Estimates for ideal, clean interfaces

1. film of fcc Au(111) on cubic La(111): ML-estimated r2SCAN+rVV10 work of separation 2.93 J/m²
2. film of B2 TbMg(111) on tetragonal TiGa3(001): ML-estimated r2SCAN+rVV10 work of separation 2.67 J/m²
3. film of cubic TiIr3(110) on D03 LaMg3(100): ML-estimated r2SCAN+rVV10 work of separation 4.25 J/m²
4. Pm-3m ScRh3(111) on Pm-3m ZrIr3(111): ML-estimated r2SCAN+rVV10 work of separation 5.25 J/m²
5. film of half-Heusler LiZnP(110) on tetragonal AgInS2(110): ML-estimated r2SCAN+rVV10 work of separation 1.37 J/m²
6. film of CsCl-type LiTl(111) on tetragonal HfO2(001): ML-estimated r2SCAN+rVV10 (remark: this method failed a lab check: work of separation) work of separation 1.04 J/m²
7. film of hcp Os(10-11) on rutile IrO2(100): ML-estimated r2SCAN+rVV10 work of separation 3.78 J/m²
8. film of cubic ScPt3(111) on rhombohedral Ti2O3(01-12): ML-estimated r2SCAN+rVV10 work of separation 2.75 J/m²
9. film of rhombohedral RbLuS2(0001) on orthorhombic Cs2P3(111): ML-estimated r2SCAN+rVV10 work of separation 0.32 J/m²
10. film of hexagonal AuSn(0001) on rhombohedral RbSmO2(10-14): ML-estimated r2SCAN+rVV10 (remark: this method failed a lab check: work of separation) work of separation 0.99 J/m²
11. film of cubic K2SnCl6(100) on tetragonal MgH2(110): ML-estimated r2SCAN+rVV10 work of separation 0.31 J/m²
12. Fm-3m Au(111) on I4/mmm KAgO(101): ML-estimated r2SCAN+rVV10 (remark: this method failed a lab check: work of separation) work of separation 0.68 J/m²
13. film of vacancy-ordered double perovskite Cs2ZrCl6(110) on monoclinic Lu2WO6(001): ML-estimated r2SCAN+rVV10 work of separation 0.6 J/m²
14. P-3m1 TiTe2(0001) on I4/mmm Bi2O2Se(112): ML-estimated r2SCAN+rVV10 (remark: this method failed a lab check: work of separation) work of separation 0.37 J/m²
15. film of body-centered tetragonal In(101) on cubic Mo3Ge(111): ML-estimated r2SCAN+rVV10 work of separation 2.92 J/m²
16. film of CrB-type NiB(110) on tetragonal CaMoO4(101): ML-estimated r2SCAN+rVV10 (remark: this method failed a lab check: work of separation) work of separation 0.88 J/m²
17. film of cubic ScF3(110) on orthorhombic LaFeO3(100): ML-estimated r2SCAN+rVV10 work of separation 2.19 J/m²
18. Im-3m Mo(110) on R-3m NiBr2(0001): ML-estimated r2SCAN+rVV10 (remark: this method failed a lab check: work of separation) work of separation 0.45 J/m²
19. film of tetragonal FePt(100) on tetragonal Y2BiO2(101): ML-estimated r2SCAN+rVV10 work of separation 2.2 J/m²
20. film of cubic GaP(110) on trigonal ZrSe2(0001): ML-estimated r2SCAN+rVV10 work of separation 0.22 J/m²
21. film of tetragonal Sn(110) on tetragonal V3B2(110): ML-estimated r2SCAN+rVV10 work of separation 3.39 J/m²
22. film of cubic SiGe(110) on monoclinic HgCdO2(11-1): ML-estimated r2SCAN+rVV10 work of separation 1.79 J/m²
23. film of cubic TiC(100) on tetragonal FeNi(001): ML-estimated r2SCAN+rVV10 work of separation 3.64 J/m²
24. film of CsCl-type TbZn(110) on rhombohedral BaSnF6(01-12): ML-estimated r2SCAN+rVV10 (remark: this method failed a lab check: work of separation) work of separation 2.51 J/m²